Approximate values from a learned model for materials that may not exist (not simulated directly):

When Sn-doped W at 700 K is calculated with ML-r²SCAN, the intergranular segregation free energy is -1.54 eV.

When Li in Cu at 900 K is calculated with ML-r²SCAN, the intergranular segregation free energy is -0.23 eV.

We ran ML-r²SCAN on Sn in Cu at 800 K and found that its intergranular segregation free energy is -0.60 eV.

When B-doped Rh at 500 K is calculated with ML-r²SCAN, the intergranular segregation free energy is -1.21 eV.

We ran ML-r²SCAN on Sc-doped W at 850 K and found that its intergranular segregation free energy is -0.69 eV.

When Tl-doped Ag at 450 K is calculated with ML-r²SCAN, the intergranular segregation free energy is -0.27 eV.

When Zn-doped Ir at 650 K is calculated with ML-r²SCAN, the intergranular segregation free energy is -0.31 eV.

We ran ML-r²SCAN on Tc in Ta at 850 K and found that its intergranular segregation free energy is -0.18 eV.

We ran ML-r²SCAN on Cr in Ag at 400 K and found that its intergranular segregation free energy is -0.04 eV.

We ran ML-r²SCAN on Re in Cu at 700 K and found that its intergranular segregation free energy is -0.26 eV.

We ran ML-r²SCAN on Nb-doped W at 550 K and found that its intergranular segregation free energy is -0.34 eV.

We ran ML-r²SCAN on Se-doped Cu at 500 K and found that its intergranular segregation free energy is -0.83 eV.

We ran ML-r²SCAN on Cl-doped Ta at 900 K and found that its intergranular segregation free energy is -1.89 eV.

When Ru-doped Ni at 450 K is calculated with ML-r²SCAN, the intergranular segregation free energy is -0.23 eV.

When F-doped Co at 650 K is calculated with ML-r²SCAN, the intergranular segregation free energy is -1.28 eV.

When I in Ir at 500 K is calculated with ML-r²SCAN, the intergranular segregation free energy is -1.82 eV.

When Ti-doped Mo at 900 K is calculated with ML-r²SCAN, the intergranular segregation free energy is -0.10 eV.

We ran ML-r²SCAN on Y-doped Ru at 400 K and found that its intergranular segregation free energy is -1.16 eV.

When F in Rh at 800 K is calculated with ML-r²SCAN, the intergranular segregation free energy is -1.35 eV.

We ran ML-r²SCAN on Li solute in hcp Co at 500 K and found that its intergranular segregation free energy is -0.21 eV.

When K in Ni at 500 K is calculated with ML-r²SCAN, the intergranular segregation free energy is -2.02 eV.

We ran ML-r²SCAN on S-doped W at 550 K and found that its intergranular segregation free energy is -2.93 eV.

When Pd-doped Rh at 600 K is calculated with ML-r²SCAN, the intergranular segregation free energy is -0.24 eV.

We ran ML-r²SCAN on Au in Al at 700 K and found that its intergranular segregation free energy is -0.44 eV.